Values estimated by a neural network (not simulated directly).

We ran ML-r2SCAN+U on As1 Co2 O8 Sb1 (space group F-43m, #216) and found that its Young's modulus is 273 GPa. When an orthorhombic YSi(001)/tetragonal KN3(001) stack is calculated with ML-r2SCAN+rVV10 with HSE06 band edges (remark: this method failed a lab check), the hole barrier is 3.60 eV. We ran ML-r²SCAN on Ge1 Ru5 Ti2 (space group Pbam, #55) and found that its interband ε2 (3 eV) is 32.2. We ran ML-r2SCAN+rVV10 shifted to the HSE06 gap on O1 Sb2 Te2 (space group P-1, #2) and found that its birefringence at long wavelengths is 0.52. When Ca3 Sn5 (space group Cmcm, #63) is calculated with ML-r²SCAN, the interband ε2 (1.5 eV) is 29.0. When a neutral scandium vacancy in Au14 In8 Ru3 Sc9 Zn24 (space group Fm-3m, #225) (Sc-rich growth conditions) is calculated with ML-r²SCAN, the unrelaxed formation energy is 2.98 eV. We ran ML-r2SCAN+rVV10 on YMgSb2 (space group C2221) and found that its absorption of a small sphere in water (400 to 700 nm) is 11.6 μm²/μm³. We ran ML-r²SCAN on Ga4 Pd1 Pt1 Sc2 (space group Amm2, #38) and found that its absorption of a small sphere in water (700 to 1350 nm) is 5.45 μm²/μm³.